ZnSiAsP (I212121), Al on Zn's site
functional: ML-r²SCAN with HSE06 band edges
remark: further charges may be stable
(+/0) thermodynamic transition level above the valence band edge: 1.76 eV

YFeGa (C2/m), Y migration by the vacancy mechanism, path: the easiest
functional: ML-r²SCAN on a learned potential's paths
migration energy barrier: 1.07 eV

S6W2Zr (P3m1, No. 156)
functional: ML-r²SCAN+rVV10
E_form: -1.15 eV/atom

AuHfMg (P4/nmm, No. 129)
functional: ML-r²SCAN
bulk modulus B0: 98 GPa

Ca47MoO16Sn16 (I4/mmm, No. 139)
functional: ML-r²SCAN+U
plasma frequency: 0.80 eV

Cl4NaY (011) surface (F222, No. 22), from the bulk band edges
functional: ML-r²SCAN+rVV10
VBM depth below vacuum: 8.24 eV

Cs3Rb3Y2In4S12 (P31)
functional: ML-r²SCAN
G: 14.6 GPa

a-Se-S-As (17 at.% S and 15 at.% As, balance Se)
functional: ML-HSE06
remark: a learned potential made the glass
predicted electronic gap not counting tail states: 2.28 eV

amorphous Ge30Sb44S26
functional: ML-r²SCAN with HSE06's shift
remark: a learned potential made the glass; this method failed a lab check
predicted optical band gap Eg from the Tauc plot: 0.29 eV

Co(111) (Fm-3m)/InAs(111)A (F-43m) stack, coincidence cell 2
functional: ML-r²SCAN+rVV10 with HSE06 band edges
remark: this method failed a lab check
ΦBn: -0.09 eV

BiDyPd (F-43m, No. 216), Co substitutional on Bi
functional: ML-HSE06
remark: further charges may be stable; 4f levels left out
(0/-) thermodynamic transition level above the valence band edge: 0.00 eV

a-Si0.583N0.417:H (16 at.% H, 2.359 g/cm3)
functional: ML-r²SCAN+rVV10
remark: a learned potential made the glass
elastic modulus: 132 GPa

TaSb2Cl2O6 (Amm2)
functional: ML-r²SCAN+rVV10
me*: 0.98 m_0

amorphous Si95Zr3Te2 oxide
functional: ML-r²SCAN with HSE06's shift
remark: a learned potential made the glass; this method failed a lab check
predicted optical band gap Eg from the Tauc plot: 6.30 eV

Sr3Ag2Sc2O5S2 (I4/mmm)
functional: ML-r²SCAN
effective mass (holes): 1.20 m_0

HfGe11N16 (Pm)
functional: ML-r²SCAN
me*: 0.31 m_0

Mo3TeS5 (Cmc21)
functional: ML-r²SCAN, averaged at 300 K, over all directions
average hole effective mass: 1.00 m_0

2L-FeBr3
functional: ML-r²SCAN+rVV10
remark: this method failed a lab check
work of separation: 0.202 J m⁻²

amorphous In55Sn38Ge7 oxide
functional: ML-r²SCAN+rVV10
remark: a learned potential made the glass
dens.: 6.63 g cm⁻³

Cu3Ga15S16Se8 (C2, No. 5), Co substitutional on Cu
functional: ML-HSE06
remark: further charges may be stable
(+/0) thermodynamic transition level above the valence band edge: 1.35 eV

a-SiBaON (26.9 at.% Si, 11.5 at.% Ba, 54.2 at.% O and 7.4 at.% N)
functional: ML-r²SCAN+rVV10
remark: a learned potential made the glass
elastic modulus: 64 GPa

Br2F2GaRb (I4mm, No. 107)
functional: ML-r²SCAN+rVV10
effective mass (holes): 2.04 m_0

Al2CoO4 (I41/amd, No. 141)
functional: ML-r²SCAN+U and HSE06
static dielectric constant κ: 9.2

AuSn3As (C2/m), (10-1) surface
functional: ML-r²SCAN
E_vac − EF: 4.34 eV